{"compound": "Li2CdSiTe2S2", "space_group": "Fmm2, No. 42", "method": "ML-r²SCAN", "largest squared electromechanical coupling factor for thickness-shear vibration [%]": 3.2}